Surrogate-model predictions

Compound & Symmetry & Case & Functional & Remark & Result \\
\hline
α-Al2O3 & R-3c & Fe on Al's site next to Mg on Al's site & estimated HSE06 & - & pair binding energy (Fe$_{Al}^{+1}$ + Mg$_{Al}^{-1}$ → (Fe$_{Al}$–Mg$_{Al}$)$^{0}$, positive if bound) 0.68 eV \\
β-Ga$_2$O$_3$ & C2/m, No. 12 & Hf$_{Ga}$-Cl$_{i}$ & ML-HSE06 & - & pair binding energy (Hf$_{Ga}^{+1}$ + Cl$_{i}^{-1}$ → (Hf$_{Ga}$–Cl$_{i}$)$^{0}$, positive if bound) 0.93 eV \\
baddeleyite-type HfO$_2$ & - & Re$_{Hf}$-Cu$_{i}$ & ML-predicted HSE06 & - & pair binding energy (Re$_{Hf}^{-2}$ + Cu$_{i}^{-1}$ → (Re$_{Hf}$–Cu$_{i}$)$^{-3}$, positive if bound) 0.69 eV \\
MgO & Fm-3m & Au migration by the interstitial mechanism, rock-salt, charge +3 & ML-estimated r2SCAN & - & migration barrier 1.51 eV \\
diamond cubic Si & Fd-3m & Ti on Si's site next to interstitial F & surrogate HSE06 & shallow levels aren't counted & (−1/+1) thermodynamic transition level above the valence band edge 0.82 eV \\
4H-SiC & P63mc & Cr on C's site next to Te on C's site & ML-predicted HSE06 & - & pair binding energy (Cr$_{C}^{0}$ + Te$_{C}^{0}$ → (Cr$_{C}$–Te$_{C}$)$^{0}$, positive if bound) 0.57 eV \\
monoclinic ZrO2 & P21/c & Mn on Zr's site next to a vacancy of O & ML-HSE06 & shallow levels aren't counted & (−1/0) thermodynamic transition level below the conduction band edge 1 eV \\
bixbyite In$_2$O$_3$ & Ia-3, No. 206 & Be$_{In}$-Li$_{In}$ & ML-estimated HSE06 & - & pair binding energy (neutral defects, positive if bound) 1.35 eV \\
wurtzite GaN & P63mc & Al on Ga's site next to Te on N's site & ML-HSE06 & shallow levels aren't counted & (+1/+2) thermodynamic transition level above the valence band edge 0.18 eV \\
Si2N2O & Cmc21 & Pt migration by the interstitial mechanism, orthorhombic, charge +2 & ML-predicted HSE06 & - & migration barrier 0.95 eV \\
HfSiO4 & I41/amd & Bi migration by the interstitial mechanism, zircon-type, charge +1 & ML-predicted r2SCAN & - & migration barrier 0.44 eV \\
GaSb & - & F$_{Sb}$-Cl$_{i}$ & estimated HSE06 & - & pair binding energy (neutral defects, positive if bound) 1.34 eV \\
2H-MoS$_2$ & P6$_3$/mmc, No. 194 & Ge$_{Mo}$-Si$_{Mo}$ & surrogate HSE06 & shallow levels aren't counted & (−1/0) thermodynamic transition level above the valence band edge 0.11 eV \\
C & Fd-3m & Ru migration by the interstitial mechanism, diamond-cubic, charge +1 & ML-estimated HSE06 & - & migration barrier 2.06 eV \\
AlN & - & P$_{N}$-Ta$_{Al}$ & ML-estimated HSE06 & - & pair binding energy (P$_{N}^{0}$ + Ta$_{Al}^{+2}$ → (P$_{N}$–Ta$_{Al}$)$^{+2}$, positive if bound) 0.29 eV \\
BN & F-43m, No. 216 & N$_{B}$-Ni$_{i}$ & estimated HSE06 & shallow levels aren't counted & (−2/−1) thermodynamic transition level above the valence band edge 5.28 eV \\